These calculated values have been blurred a little, so none is exact

## monoclinic HfO2, Sr on Hf's site next to interstitial Cu
approximate HSE06 results
transition level for 0/-1 relative to the VBM: 3.06 eV

## rock-salt MgO, N_O-V_Mg pair
approximate HSE06 results
remark: N_O–v_Mg can rearrange into a lower defect
fixed-charge binding energy for N_O(-1) + v_Mg(-2) → N_O–v_Mg(-3): -1.84 eV

## beta-Ga2O3 (C2/m), Fe on Ga's site next to Si on Ga's site
approximate HSE06 results
thermodynamic charge transition level (+2/+1) from the valence band: 0.55 eV

## Si2N2O (Cmc21), complex of Al substituting for Si and the H interstitial at nearest-neighbour separation
approximate HSE06 results
transition level below conduction band (+1/0): 6.77 eV